| compound | space group | method | result |
|---|---|---|---|
| Rb$_3$Li$_3$Pd$_3$Se$_2$S$_4$ | Pnma, no. 62 | ML-DFT-r2SCAN | ion-clamped dielectric constant (r²SCAN) 5.56 |
| Ca3Ga4O9 | P-1 | ML-DFT-HSE06 | clamped-ion dielectric permittivity ε(∞) 3.01 |
| Tl6PoO6 | R-3 | ML-DFT-HSE06 | clamped-ion dielectric permittivity ε(∞) 6.57 |
| LiB$_2$PN$_4$ | I$\bar{4}$2m, no. 121 | ML-r2SCAN and PBEsol+U | clamped-ion dielectric permittivity ε(∞) 4.86 |